Learned estimates of DFT results (not simulated directly):

Within ML-r2SCAN+SOC, C6H6ClCuNO3 in P-1 is found to have a r2SCAN band gap with spin-orbit coupling of 1.6 eV.